Machine-learning estimates for materials that may not exist (not calculations):

With ML-r²SCAN+U, we obtain for BaMgMn2O5 (P4/mmm) an effective hole mass of 2.6 m_e.
With ML-r²SCAN+rVV10, we obtain for the (201̄) face of GeGa₂As₃ (C2/m) a VBM depth below vacuum of 5.1 eV.
Calculations on La₁₁Nb₄Si₆ (C2/m) with ML-r²SCAN yield a plasma energy of 1.5 eV.
Calculations on Rb₂Na₁₆Ba (R3m) with ML-r²SCAN+rVV10 yield a K_0 of 8 GPa.